Estimated by a model fitted to DFT

Within ML-estimated HSE06, one Be atom in place of a host Si atom and Zn occupying one Si site side by side in 3C-SiC in F-43m (remark: shallow levels aren't counted) is found to have a thermodynamic -2/-3 level above the valence band of 1.65 eV.
Within estimated HSE06, the nearest-neighbour configuration of Pt on the Si sublattice and the Au_Si substitutional defect in diamond cubic Si is found to have a binding energy (positive if they attract) (Au_Si(0) + Pt_Si(+1) → Au_Si–Pt_Si(+1)) of 1.4 eV.
Within ML-predicted HSE06, Bi migration by the interstitial mechanism in HfO2 in P21/c (monoclinic, charge +1) is found to have an activation energy for migration of 2.18 eV.
Within ML-estimated r2SCAN, W interstitial with charge +2 in diamond is found to have a diffusion barrier of 3.06 eV.
The Hf_Ga-V_Ga pair in wurtzite GaN in P63mc was studied in ML-HSE06, where its reaction energy gain for Hf_Ga(+1) + v_Ga(-1) → Hf_Ga–v_Ga(0) equals 1.04 eV.
Within estimated r2SCAN, vacancy-assisted Cu on Ag sites (with V_Ag) in Ag (fcc) is found to have a migration barrier of 0.61 eV.
N on O's site next to interstitial Fe in ceria (CeO2) in Fm-3m was studied in surrogate HSE06, where its energy released by the reaction N_O(-1) + Fe_i(+2) → N_O–Fe_i(+1) equals 1.15 eV.
Within estimated HSE06, the Na_In-Sb_In pair in bixbyite In2O3 (remark: shallow levels aren't counted) is found to have a location of ε(+1/0) above the valence band edge of 0.46 eV.
The nearest-neighbour pair of one Cu atom in an interstitial position and C at a site normally held by N in cubic BN was studied in ML-predicted HSE06 (remark: shallow levels aren't counted), where its (+1/0) level measured from the valence band maximum equals 2.13 eV.
Within surrogate HSE06, a complex of a P_Si substitution and an extra, interstitial nitrogen atom in quartz (SiO2) in P3221 is found to have a fixed-charge binding energy for P_Si(+1) + N_i(+2) → P_Si–N_i(+3) of -1.98 eV.
Within estimated hybrid DFT (HSE06), vanadium interstitial migration in indium phosphide in F-43m (zinc-blende, q = 0) is found to have a migration barrier of 1.06 eV.
Within ML-predicted HSE06, one Co atom in an interstitial position adjacent to one Bi atom in place of a host Ge atom in diamond-cubic Ge in Fd-3m (remark: shallow levels aren't counted) is found to have a transition level above valence band (+2/0) of 0.63 eV.
A nearest-neighbor pair of a N_O substitution and Ga at an Al site in α-Al2O3 in R-3c was studied in surrogate HSE06, where its binding energy (Fermi level at the conduction band's bottom) equals -0.87 eV.
Within ML-HSE06, O on Hf's site next to Sc on Hf's site in Hf0.5Zr0.5O2 in hafnia's polar orthorhombic form, with Hf and Zr in alternate (001) planes (remark: shallow levels aren't counted) is found to have a ε(-3/-4) measured down from the conduction band edge of 1.23 eV.
Within surrogate HSE06, Ca at a La site paired with W on the La site in rhombohedral perovskite LaAlO3 is found to have a binding energy (attraction positive) for Ca_La(-1) + W_La(+3) → Ca_La–W_La(+2) of 0.53 eV.
Within ML-HSE06, Re_Ti + V_Ti complex in charge state -1 in TiO2 in I41/amd (anatase) is found to have a migration barrier of 2.94 eV.
Interstitial Fe next to interstitial K in cubic CdTe was studied in surrogate HSE06 (remark: shallow levels aren't counted), where its ε(+3/+2) above the valence band maximum equals 0.11 eV.
Within ML-HSE06, a C_i interstitial beside substitutional P on the F sublattice in fluorite CaF2 (remark: shallow levels aren't counted) is found to have a transition level for +7/+6 relative to the VBM of 1.39 eV.
Within ML-estimated HSE06, a complex of Ga in place of one O atom and a Sr_Zr substitution in monoclinic ZrO2 is found to have a binding energy (positive if they attract) (Ga_O(+5) + Sr_Zr(-2) → Ga_O–Sr_Zr(+3)) of 2.67 eV.
Vacancy-assisted P on O sites (with V_O) in the -1 charge state in hexagonal La2O3 was studied in estimated r2SCAN, where its long-range migration barrier equals 2.76 eV.
Within ML-HSE06, a complex of substitutional calcium on the aluminum sublattice and a nitrogen interstitial in wurtzite AlN in P63mc (remark: shallow levels aren't counted) is found to have a transition level above valence band (+2/+1) of 1.05 eV.
Within ML-estimated HSE06, Mn at an interstitial site and one Na atom in place of a host Zn atom side by side in zinc-blende ZnS (remark: shallow levels aren't counted) is found to have a transition level above valence band (+2/+1) of 0.69 eV.
Within estimated HSE06, interstitial Mo diffusion in GaSb in F-43m (zinc-blende, charge +2) is found to have a migration barrier of 1.18 eV.
Ca replacing an In atom paired with N substituting for O in InGaZnO4 in P2/m (an ordered alloy) was studied in ML-predicted HSE06, where its binding energy (Fermi level at the conduction band's bottom) equals -0.8 eV.